Surrogate-model predictions

Crystal & Theory & Remark & Ideal work of separation [J/m2] \\
\hline
monoclinic Nb2Se(100) on tetragonal InGaP2(112) [zincblende (110)] & estimated r2SCAN+rVV10 & this method failed a lab check: work of separation & 1.26 \\
Fd-3m NdMg2(111) on P-3m1 Hf2N2S(0001) & estimated r2SCAN+rVV10 & this method failed a lab check: work of separation & 2 \\